Estimated by a model fitted to DFT

Calculations on calcium monophosphide (10-10) on a CsAgO(110) substrate with ML-r²SCAN+rVV10 yield a work per unit area to separate the interface into two free surfaces of 0.9 J/m^2.